# Machine-learning estimates for possibly hypothetical materials (not first-principles results)

ML-r2SCAN+U run on F4MnTl2 in I4/mmm, no. 139 finished: mean electron mass = 0.51 m_e
ML-r2SCAN+rVV10 run on AgBBaTe3 in C2/m, no. 12 finished: hole mass = 0.43 m_e
ML-r²SCAN run on Ge24N31P in R3m, no. 160 finished: estimated band gap = 1.99 eV
ML-r2SCAN+rVV10 run on Cu2CdGeTe4(001) covered by Ti3O(10-11) (remark: this method failed a lab check) finished: work of separation = 2.71 J/m²